Ta2V3Be6 (P-6m2) by ML-r2SCAN => ΔHf -0.13 eV/atom
As1 Ba1 Zn1 (C2/m) by ML-r2SCAN+rVV10 => ΔHf -0.91 eV/atom
Cr1 F12 K7 (R-3) by ML-r2SCAN => ΔHf -2.81 eV/atom
Ag1 Ni2 Y5 (I4/mcm) by ML-r2SCAN => ΔHf -0.26 eV/atom